Estimated by a model fitted to DFT

ThSe2 (100) [Pnma] deposited on Te (10-10) [P3_121] by ML-r2SCAN+rVV10 => work of separation per unit area 0.2 J m⁻²
TaN (10-11) [P-6m2] deposited on Co2AlSi2 (01-11) [P-3m1] by ML-r2SCAN+rVV10 => work of separation per unit area 3.5 J m⁻²
Ir2P (110) [Fm-3m] deposited on FePt (001) [P4/mmm] by ML-r2SCAN+rVV10 => work of separation per unit area 4.8 J m⁻²
P-31c Ti6O(10-10) on P2/c ZnWO4(010) by ML-r2SCAN+rVV10 (remark: this method failed a lab check: work of separation) => work of separation per unit area 2.9 J m⁻²